Estimated by a model fitted to DFT

MoSi<sub>2</sub> (001) [I4/mmm] on a SrSe (100) [Fm-3m] substrate / estimated r²SCAN+rVV10 (remark: this method failed a lab check: work of separation) / work of separation 0.77 J/m²
MoTe<sub>2</sub> (0001) [P6<sub>3</sub>/mmc] on a GdVO<sub>4</sub> (100) [I4<sub>1</sub>/amd] substrate / estimated r²SCAN+rVV10 / work of separation 0.33 J/m²
I4/m Nb21S8(100) on Im-3m Ta(100) / estimated r²SCAN+rVV10 / work of separation 4.39 J/m²
V<sub>6</sub>Si<sub>5</sub> (010) [Ibam] on a GeSe (100) [Pnma] substrate / estimated r²SCAN+rVV10 (remark: this method failed a lab check: work of separation) / work of separation 1.74 J/m²
Cd (0001) [P6<sub>3</sub>/mmc] on a ZrN (100) [Fm-3m] substrate / estimated r²SCAN+rVV10 / work of separation 1.25 J/m²
Ba<sub>2</sub>CaWO<sub>6</sub> (112) [I4/m] on a SrBi<sub>2</sub>O<sub>4</sub> (100) [C2/m] substrate / estimated r²SCAN+rVV10 / work of separation 0.61 J/m²
SrGa<sub>4</sub> (112) [I4/mmm] on a LuNiSb (100) [F-43m] substrate / estimated r²SCAN+rVV10 (remark: this method failed a lab check: work of separation) / work of separation 1.92 J/m²
Ta<sub>2</sub>Ni (101) [I4/mcm] on a Sn (110) [I4<sub>1</sub>/amd] substrate / estimated r²SCAN+rVV10 / work of separation 3.14 J/m²
TiSi (001) [Pnma] on a Sc<sub>2</sub>Te<sub>3</sub> (001) [Fddd] substrate / estimated r²SCAN+rVV10 (remark: this method failed a lab check: work of separation) / work of separation 0.88 J/m²
Li<sub>2</sub>PdO<sub>2</sub> (001) [Immm] on a RuAl<sub>2</sub> (111) [Fddd] substrate / estimated r²SCAN+rVV10 / work of separation 2.01 J/m²
I-43m Li3NbO4(100) on Pnma La2TiO5(100) / estimated r²SCAN+rVV10 / work of separation 1.04 J/m²
TiSi<sub>2</sub> (111) [Fddd] on a PtGe<sub>2</sub> (010) [Pnnm] substrate / estimated r²SCAN+rVV10 / work of separation 1.97 J/m²
Ni<sub>3</sub>Ge (111) [Pm-3m] on a Th (100) [Fm-3m] substrate / estimated r²SCAN+rVV10 / work of separation 3.32 J/m²
P4/mbm Nb3B2(100) on Pnnm PtGe2(101) / estimated r²SCAN+rVV10 / work of separation 3.73 J/m²
MoTe<sub>2</sub> (001) [P2<sub>1</sub>/m] on a ZrNi<sub>3</sub> (10-10) [P6<sub>3</sub>/mmc] substrate / estimated r²SCAN+rVV10 / work of separation 1.59 J/m²
TiSe (10-10) [P6<sub>3</sub>/mmc] on a NaCl (100) [Fm-3m] substrate / estimated r²SCAN+rVV10 (remark: this method failed a lab check: work of separation) / work of separation 0.21 J/m²
CaAg (010) [Cmcm] on a NbP (103) [I4<sub>1</sub>md] substrate / estimated r²SCAN+rVV10 / work of separation 1.72 J/m²
Mo<sub>3</sub>Si (110) [Pm-3n] on a RuAl (100) [Pm-3m] substrate / estimated r²SCAN+rVV10 / work of separation 5.85 J/m²
P63/mcm Nb5N6(0001) on P63mc BeO(10-10) / estimated r²SCAN+rVV10 (remark: this method failed a lab check: work of separation) / work of separation 1.85 J/m²
Nb (110) [Im-3m] on an In (101) [I4/mmm] substrate / estimated r²SCAN+rVV10 / work of separation 2.71 J/m²
P63/mmc Ti2AlC(0001) on P4/mmm MnPt(001) / estimated r²SCAN+rVV10 / work of separation 4.12 J/m²
Pd<sub>7</sub>Se<sub>4</sub> (010) [P2<sub>1</sub>2<sub>1</sub>2] on a Ni<sub>3</sub>Si (100) [Pm-3m] substrate / estimated r²SCAN+rVV10 / work of separation 3.21 J/m²
IrO<sub>2</sub> (101) with a Pt (001) overlayer / estimated r²SCAN+rVV10 (remark: this method has passed no lab check, and failed one on pairs that react) / work of separation 2.58 J/m²
AlTi<sub>4</sub>N<sub>3</sub> (0001) [P6<sub>3</sub>/mmc] on a RbLuS<sub>2</sub> (0001) [R-3m] substrate / estimated r²SCAN+rVV10 (remark: this method failed a lab check: work of separation) / work of separation 0.38 J/m²